Properties predicted by machine learning for possibly hypothetical materials (not simulated directly).

1. Ag2ZrF6 [P-62m]: ML-r2SCAN largest longitudinal component of the piezoelectric stress tensor in any direction 0.31 C m⁻²